# Output of a DFT surrogate for real and hypothetical materials (not simulated directly)

| crystal | functional | electron barrier [eV] |
|---|---|---|
| NiAl(110)/LiYF4(101) interface | ML-r2SCAN+rVV10 with HSE06 band edges | 3.80 |